Machine-learning estimates (not simulated directly).

Calculations on In2AsP (110) with a Nb3Sn overlayer with ML-r²SCAN yield an interfacial energy of 0.33 J m⁻².
Calculations on c-BN (110) with a Sc5Si3 overlayer with ML-r²SCAN yield an interfacial energy of 2.52 J m⁻².